Learned estimates of DFT results for known or invented materials (not simulated directly)

1. V4SrO11 in Cm: ML-r2SCAN meta-GGA Curie–Weiss θ -14 K
2. Mg4NbIr5 in P4/mmm: ML-r2SCAN meta-GGA maximum Drude plasma frequency 5.8 eV
3. HgNi3Co3ZnO8 in P4nc: ML-r2SCAN meta-GGA slope of E_g versus pressure 11 meV/GPa
4. Ba4PbMo5O10F20 in P1, at 300 K: ML-r2SCAN meta-GGA percentage share of four-phonon interactions in the scattering of heat-conducting phonons 15
5. Ga11Zn3 in Immm: ML-r2SCAN meta-GGA percentage of solar radiation absorbed by an opaque slab 13 %
6. InMn2P2O8Cl2 in P-1: ML-r2SCAN+U density-of-states mass m_d* for holes 10 m_e
7. 1:2 ordered perovskite Ta2NiSr3O9: ML-r2SCAN meta-GGA largest atomic magnetic moment 1.6 μ_B
8. Ce2CuB10 in C2/c: ML-r2SCAN meta-GGA interband contribution to ε_2 at 3 eV 10
9. Cu4Ti2MgBaO8 in P4/mnc: ML-r2SCAN shifted to the HSE06 gap ideal solar cell efficiency for a 0.5 μm thick absorber with direct absorption only 4 %
10. HfZnN2 in R-3m: ML-r2SCAN meta-GGA highest LO frequency of the IR-active modes 717 cm-1
11. MgTiCa(PO4)3 in Cc: ML-r2SCAN+U estimated ∂E_g/∂(ln V) 0.2 eV
12. LaCaIO6 in P-31c: ML-r2SCAN shifted to the HSE06 gap ideal solar cell efficiency for a 0.5 μm thick absorber with direct absorption only 0 %